Machine-learning estimates, not calculations

monoclinic ordered Hf$_{0.5}$Zr$_{0.5}$O$_{2}$ in #7, K$_{\mathrm{i}}$-Cd$_{\mathrm{Hf}}$ pair, modeled as an ordered alloy by ML-estimated DFT-HSE06 => pair binding energy (positive = bound) for Cd$_{\mathrm{Hf}}^{-}$ + K$_{\mathrm{i}}^{+}$ → (Cd$_{\mathrm{Hf}}$–K$_{\mathrm{i}}$)$^{0}$ 0.59 eV
beta-Si$_{3}$N$_{4}$, Si$_{\mathrm{i}}$-Sn$_{\mathrm{Si}}$ pair by surrogate DFT-HSE06 => pair binding energy (positive = bound) for neutral defects 2.06 eV
wurtzite AlN in #186, Zr$_{\mathrm{Al}}$-Te$_{\mathrm{N}}$ pair by surrogate DFT-HSE06 => pair binding energy (positive = bound) for neutral defects 1.63 eV
diamond-cubic Ge, Mg$_{\mathrm{Ge}}$-F$_{\mathrm{Ge}}$ pair by ML-DFT-HSE06 => pair binding energy (positive = bound) for E$_{F}$ at the CBM 1.69 eV
wurtzite GaN in P63mc, B on Ga's site next to Ta on Ga's site by ML-predicted DFT-HSE06 => pair binding energy (positive = bound) for E$_{F}$ at the VBM 0.19 eV
zinc blende Si$_{0.5}$Ge$_{0.5}$, F$_{\mathrm{i}}$-Sn$_{\mathrm{Si}}$ pair, modeled as an ordered alloy by ML-predicted DFT-HSE06 => pair binding energy (positive = bound) for Sn$_{\mathrm{Si}}^{0}$ + F$_{\mathrm{i}}^{-}$ → (Sn$_{\mathrm{Si}}$–F$_{\mathrm{i}}$)$^{-}$ 0.06 eV
monoclinic HfO$_{2}$, C$_{\mathrm{i}}$-Lu$_{\mathrm{Hf}}$ pair by ML-estimated DFT-HSE06 => pair binding energy (positive = bound) for Lu$_{\mathrm{Hf}}^{-}$ + C$_{\mathrm{i}}^{2-}$ → (Lu$_{\mathrm{Hf}}$–C$_{\mathrm{i}}$)$^{3-}$ -0.2 eV
orthorhombic Si$_{2}$N$_{2}$O in #36, O$_{\mathrm{N}}$-I$_{\mathrm{N}}$ pair by surrogate DFT-HSE06 => pair binding energy (positive = bound) for neutral defects 1.02 eV